ML-r²SCAN predicts that Cs2SeO2 (P212121) has an electron band mass of 2.9 mₑ. ML-r²SCAN predicts that monoclinic CsO6RuSm2 (P2_1/c, #14) has an electron band mass of 5.0 mₑ. ML-r²SCAN gives triclinic F5OTiTl3 (P1, #1) an electron band mass of 7.9 mₑ. ML-r²SCAN+rVV10 gives Ca3Al2O6 (I4/mmm) an electron band mass of 0.72 mₑ.